Surrogate-model predictions

{"formula": "CuZn(110)/C54-structured TiSi2(001) stack", "xc": "ML-predicted r2SCAN+rVV10", "remark": "this method has passed no lab check, and failed one on pairs that react", "interfacial work of separation [J m⁻²]": 2.76}
{"formula": "TaC(100) deposited on BaF2(110)", "xc": "ML-predicted r2SCAN+rVV10", "remark": "this method failed a lab check: work of separation", "interfacial work of separation [J m⁻²]": 0.69}
{"formula": "Pm-3m LaMg(100) on P63/mmc Ru(10-10)", "xc": "ML-predicted r2SCAN+rVV10", "interfacial work of separation [J m⁻²]": 3.65}
{"formula": "Nb3B2(111) deposited on Tc(0001)", "xc": "ML-predicted r2SCAN+rVV10", "interfacial work of separation [J m⁻²]": 5}
{"formula": "ScGe2(021) deposited on ZrMo2(110)", "xc": "ML-predicted r2SCAN+rVV10", "interfacial work of separation [J m⁻²]": 3.75}
{"formula": "Fm-3m Pt(111) on Pnma SrCaGe(001)", "xc": "ML-predicted r2SCAN+rVV10", "remark": "this method failed a lab check: work of separation", "interfacial work of separation [J m⁻²]": 2.9}
{"formula": "Bi2O2Se(101) deposited on YCuS2(100)", "xc": "ML-predicted r2SCAN+rVV10", "interfacial work of separation [J m⁻²]": 0.89}
{"formula": "Ag(111) deposited on YMg(110)", "xc": "ML-predicted r2SCAN+rVV10", "interfacial work of separation [J m⁻²]": 2.2}
{"formula": "hexagonal BN(0001) deposited on hexagonal CdSe(0001)B", "xc": "ML-predicted r2SCAN+rVV10", "interfacial work of separation [J m⁻²]": 0.27}
{"formula": "Pm-3m ScPt3(111) on R-3m CdCl2(0001)", "xc": "ML-predicted r2SCAN+rVV10", "remark": "this method failed a lab check: work of separation", "interfacial work of separation [J m⁻²]": 0.5}
{"formula": "Ni3Sn4(100) deposited on Er(0001)", "xc": "ML-predicted r2SCAN+rVV10", "interfacial work of separation [J m⁻²]": 3.45}
{"formula": "SrZnO2(001) deposited on Bi2O2Te(112)", "xc": "ML-predicted r2SCAN+rVV10", "interfacial work of separation [J m⁻²]": 1.33}
{"formula": "Nb2AlC(0001) deposited on Cs2SnCl6(111)", "xc": "ML-predicted r2SCAN+rVV10", "remark": "this method failed a lab check: work of separation", "interfacial work of separation [J m⁻²]": 1.94}
{"formula": "LiGa(110) deposited on CuInTe2(001)", "xc": "ML-predicted r2SCAN+rVV10", "remark": "this method failed a lab check: work of separation", "interfacial work of separation [J m⁻²]": 1.24}
{"formula": "Cu(111) deposited on PdGa(111)", "xc": "ML-predicted r2SCAN+rVV10", "interfacial work of separation [J m⁻²]": 2.88}
{"formula": "Al(001)/Mo5Si3(101) stack", "xc": "ML-predicted r2SCAN+rVV10", "remark": "this method has passed no lab check, and failed one on pairs that react", "interfacial work of separation [J m⁻²]": 3.34}
{"formula": "P-6m2 ZrTe(10-11) on C2/m AlNbO4(110)", "xc": "ML-predicted r2SCAN+rVV10", "remark": "this method failed a lab check: work of separation", "interfacial work of separation [J m⁻²]": 1.6}
{"formula": "TiAl3(001) deposited on YRh2(111)", "xc": "ML-predicted r2SCAN+rVV10", "interfacial work of separation [J m⁻²]": 3.51}
{"formula": "Cmcm HfSi2(010) on Cmce BaSiN2(010)", "xc": "ML-predicted r2SCAN+rVV10", "remark": "this method failed a lab check: work of separation", "interfacial work of separation [J m⁻²]": 0.62}
{"formula": "CdP2(100) deposited on CuBr(110)", "xc": "ML-predicted r2SCAN+rVV10", "interfacial work of separation [J m⁻²]": 0.71}
{"formula": "BaNbO3(100) deposited on rhombohedral CuAlO2(01-12)", "xc": "ML-predicted r2SCAN+rVV10", "remark": "this method failed a lab check: work of separation", "interfacial work of separation [J m⁻²]": 1.6}
{"formula": "PrB6(111) deposited on CdBr2(0001) [4H polytype]", "xc": "ML-predicted r2SCAN+rVV10", "remark": "this method failed a lab check: work of separation", "interfacial work of separation [J m⁻²]": 0.27}
{"formula": "NbGa3(101) deposited on Re(10-11)", "xc": "ML-predicted r2SCAN+rVV10", "interfacial work of separation [J m⁻²]": 4.4}
{"formula": "ScSi(010) deposited on CaF2(110)", "xc": "ML-predicted r2SCAN+rVV10", "remark": "this method failed a lab check: work of separation", "interfacial work of separation [J m⁻²]": 1.23}
{"formula": "ZnO(10-10) deposited on tetragonal ZrO2(001)", "xc": "ML-predicted r2SCAN+rVV10", "interfacial work of separation [J m⁻²]": 1.4}
{"formula": "CuScO2(11-22) deposited on AlP(110)", "xc": "ML-predicted r2SCAN+rVV10", "interfacial work of separation [J m⁻²]": 1.66}
{"formula": "P4/mbm Hf3Si2(100) on I4/mmm NbPd3(001)", "xc": "ML-predicted r2SCAN+rVV10", "interfacial work of separation [J m⁻²]": 4.2}
{"formula": "PaN(100) deposited on W2C(111)", "xc": "ML-predicted r2SCAN+rVV10", "interfacial work of separation [J m⁻²]": 3.5}
{"formula": "Zr(10-10) deposited on Mg2V2O7(001)", "xc": "ML-predicted r2SCAN+rVV10", "remark": "this method failed a lab check: work of separation", "interfacial work of separation [J m⁻²]": 3.01}
{"formula": "Nb4AlC3(0001) deposited on Co2FeAl(100)", "xc": "ML-predicted r2SCAN+rVV10", "interfacial work of separation [J m⁻²]": 5.17}
{"formula": "Ti3AlN(100) deposited on LaYO3(001)", "xc": "ML-predicted r2SCAN+rVV10", "remark": "this method failed a lab check: work of separation", "interfacial work of separation [J m⁻²]": 1.82}
{"formula": "GaF3(0001) deposited on Se(10-10)", "xc": "ML-predicted r2SCAN+rVV10", "interfacial work of separation [J m⁻²]": 0.37}